# Properties predicted by machine learning for materials that may not exist (not first-principles results)

Calculations on BaGd₃Ga₃Pd₂ (Fd3̄m) with ML-r2SCAN yield an energy of the lowest plasmon mode of 12.2 eV. Calculations on Sr3IrS5 (Immm) with ML-r2SCAN yield an energy of the lowest plasmon mode of 1.7 eV. With ML-r2SCAN, we obtain for Fe2Mo5 (R-3m) an energy of the lowest plasmon mode of 11.4 eV. Calculations on Ca₃VPd₄Pt₅Au (P3̄m1) with ML-r2SCAN yield an energy of the lowest plasmon mode of 10.9 eV. With ML-r2SCAN, we obtain for Ca₅Sb₄MoRuRh₄ (P6̄m2) an energy of the lowest plasmon mode of 14.3 eV. Calculations on La2RhGa (P21/m) with ML-r2SCAN yield an energy of the lowest plasmon mode of 11.8 eV. Calculations on MgVN2 (P63/mmc) with ML-r2SCAN yield an energy of the lowest plasmon mode of 7.2 eV. With ML-r2SCAN, we obtain for TaFe₄Rh (Immm) an energy of the lowest plasmon mode of 12.5 eV. Calculations on Ba₂YAg₃ (P4/mmm) with ML-r2SCAN yield an energy of the lowest plasmon mode of 8.8 eV. Calculations on Tb₂Gd₁₂Sc₂Pd (Pmc2₁) with ML-r2SCAN yield an energy of the lowest plasmon mode of 11.8 eV. Calculations on Al₂NiPt₃Ga₄ (P4̄m2) with ML-r2SCAN yield an energy of the lowest plasmon mode of 16.8 eV. With ML-r2SCAN, we obtain for Ca₂MgNi₂ (C2/c) an energy of the lowest plasmon mode of 9.2 eV. With ML-r2SCAN, we obtain for Si₃Pt₄Al₇ (C2/m) an energy of the lowest plasmon mode of 19.4 eV. Calculations on LaY14Al2Ni4 (Immm) with ML-r2SCAN yield an energy of the lowest plasmon mode of 12.3 eV. Calculations on Nb₃GeN (Pm3̄m) with ML-r2SCAN yield an energy of the lowest plasmon mode of 18.8 eV. Calculations on AgGa5 (C2/m) with ML-r2SCAN yield an energy of the lowest plasmon mode of 13.4 eV.